At the ML-DFT-r2SCAN level, the (311) surface of Hg2Zr6O (#225) shows a surface energy γ of 1.7 J m⁻².

At the ML-DFT-r2SCAN level, the (0001) surface of Nb13Hg3N12 (#187) shows a surface energy γ of 0.6 J m⁻².